A fitted model's guesses for possibly hypothetical materials.

ML-r²SCAN+rVV10 run on CdGe₂Br₆ (C2/m, no. 12) finished: hole effective mass mh* = 1.48 m0
ML-r²SCAN+rVV10 run on K3LaSc2S6 (C2/m) finished: hole effective mass mh* = 0.98 m0
ML-r2SCAN meta-GGA run on SnSO₄ (Pnma, no. 62) finished: hole effective mass mh* = 2.20 m0
ML-r²SCAN+rVV10 run on Na₂AgMnI₄ (sodium silver manganese iodide) (I4̄2m, no. 121) finished: hole effective mass mh* = 1.86 m0
ML-r²SCAN+rVV10 run on C22H16F6N4O8Ni2U (P-1) finished: hole effective mass mh* = 18.0 m0
ML-r2SCAN meta-GGA run on Y2MgNiO6 (P21/c) finished: hole effective mass mh* = 3.7 m0
ML-r²SCAN+rVV10 run on N₂H₂S₄·2H₂O (P2₁/c, no. 14) finished: hole effective mass mh* = 3.3 m0
ML-r²SCAN+rVV10 run on Cs₂TeBr₂Cl₄ (I4/mmm, no. 139) finished: hole effective mass mh* = 1.42 m0
ML-r²SCAN+rVV10 run on CsPbIF2 (P4/mbm) finished: hole effective mass mh* = 0.51 m0
ML-r²SCAN+rVV10 run on C₁₁F₉N₃O₂S (P2₁, no. 4) finished: hole effective mass mh* = 9.2 m0
ML-r²SCAN+rVV10 run on KLiPaCl₆ (potassium lithium protactinium chloride) (P3̄1c, no. 163) finished: hole effective mass mh* = 48 m0
ML-r2SCAN meta-GGA run on Na3Cr3GeS8 (R-3m) finished: hole effective mass mh* = 2.37 m0